Surrogate-model predictions

α-quartz SiO2, P substituting for Si adjacent to Sr substituting for Si; ML-predicted hybrid DFT (HSE06) (remark: shallow levels aren't counted); ε(0/−) − E_v 2.46 eV
Al1 N1, Ge substituting for Al adjacent to Mn substituting for Al; ML-predicted hybrid DFT (HSE06) (remark: shallow levels aren't counted); ε(2+/+) − E_v 0.8 eV